ML-r²SCAN+rVV10 gives ML GaS contacted by Ru (10-10) an unrelaxed work of adhesion of 1.39 J/m2. ML-r²SCAN+U predicts that ZnSc2CrO6 [Ibca] has an estimated band gap of 0.67 eV. ML-r²SCAN gives TaNi4Be [R3m] a plasma frequency ω<sub>p</sub> of 3.35 eV. an ML model of an optimally tuned hybrid with spin-orbit coupling predicts that Ag1 Na2 Se4 V1 [Fddd] has an estimated band gap of 2.17 eV. ML-r²SCAN+rVV10 predicts that cubic ZrO<sub>2</sub> (111) with a Co<sub>2</sub>FeAl (111) overlayer (remark: this method failed a lab check) has a work of separation per unit area of 1.77 J/m2. ML-r²SCAN with HSE06's shift predicts that melt-quenched amorphous 93SiO2-4.3B2O3-2.7Al2O3 (mol%) (remark: a learned potential made the glass; this method failed a lab check) has an estimated E<sub>Tauc</sub> of 7.90 eV. ML-r²SCAN predicts that ordered Ba<sub>0.5</sub>Sr<sub>1.5</sub>Ge<sub>3</sub>PdSe<sub>6</sub> [P2<sub>1</sub>2<sub>1</sub>2<sub>1</sub>] has an orientation-averaged linear expansion coefficient α(300 K) of 15.5 10⁻⁶/K. ML-DD-RSH-CAM predicts that a B substitutional on S in Al1 P1 S4 [P-42c] (remark: further charges may be stable) has an ε(0/+) − E<sub>v</sub> of 1.79 eV.